At the ML-r2SCAN level, amorphous Mg22Sb13S65 (remark: a learned potential made the glass) shows a static dielectric constant of 12.4.
At the ML-r²SCAN+rVV10 with HSE06 band edges level, Nd_Ba in Ba3TiS5 [I4/mcm] (remark: further charges may be stable; 4f levels left out) shows a (0/−1) defect level above the top of the valence band of 2.32 eV.
According to ML-r²SCAN+rVV10, the (0001) surface of In3Si3Ag3Au5S13 [R-3m] has a γ_surf of 0.39 J/m2.
According to ML-r²SCAN+rVV10, V_Mg^× in MgCoS2 [I-42d] (Mg-rich) has a formation energy of 5.22 eV.
At the ML model of a dielectric-dependent hybrid with spin–orbit coupling level, the β-Al0.25In0.5Ga1.25O3–β-In0.25Ga1.75O3 heterointerface grown on β-Ga2O3(001) (remark: this method failed a lab check) shows a valence band step from β-In0.25Ga1.75O3 to β-Al0.25In0.5Ga1.25O3 of 0.17 eV.
According to ML-r²SCAN+rVV10, Y6RuSe5 [C2/m] has a bulk elastic modulus of 72 GPa.
At the ML-r²SCAN with HSE06 band edges level, a film of WB on O-terminated diamond (001) (remark: this method failed a lab check) shows a Schottky barrier height for electrons of 3.52 eV.
According to ML-r²SCAN+rVV10, Hg2Zn2SSe3 [C2] has a κ_L (avg., isotopically pure, 300 K, r2SCAN-BTE) of 0.76 W m⁻¹ K⁻¹.
At the ML-DD-RSH-CAM level, Dy_Sr in Sr10As2S7 [P2_1/c] (remark: further charges may be stable; 4f levels left out) shows a (+1/0) defect level above the top of the valence band of 2.19 eV.
According to ML-r2SCAN, the (110) surface of SrGeSe2 [P21/c] has a valence band maximum below the vacuum level of 4.55 eV.
According to ML-r²SCAN+rVV10 with HSE06 band edges, Ru_i in RbYS2 [R-3m] (under the most favorable growth conditions for the defect) (remark: further charges may be stable) has a formation energy with the Fermi level at midgap of 3.12 eV.
At the ML-r²SCAN with HSE06 band edges level, a film of Zr2Ga on β-Ga2O3 (010) (remark: this method failed a lab check) shows a Schottky barrier height for electrons of 0.12 eV.
At the ML-r2SCAN level, PtRh2Si2 [P4/mbm] shows a plasma frequency ω_p of 4.51 eV.
According to ML-r²SCAN+U and HSE06, Cd2VO3(PO4) [P21] has a high-frequency dielectric constant of 3.39.
According to ML-HSE06, W on Al's site in Al2O3 [C2/m] (remark: further charges may be stable) has a (+1/0) defect level above the top of the valence band of 3.92 eV.
At the ML-r²SCAN+rVV10 with HSE06 band edges level, Bi(0001) on TiO2-ended SrTiO3(001) (cubic perovskite structure) shows a Schottky barrier height for electrons of 0.77 eV.